YOF(0001) with a K(110) overlayer
functional: ML-r2SCAN+rVV10 with HSE06 band edges
Φ$_{Bn}$: 0.96 eV

cubic YB$_{6}$(110) on a tetragonal Cu$_{2}$ZnGeSe$_{4}$(101) substrate
functional: ML-r2SCAN+rVV10 with HSE06 band edges
remark: this method failed a lab check
Φ$_{Bn}$: 0.16 eV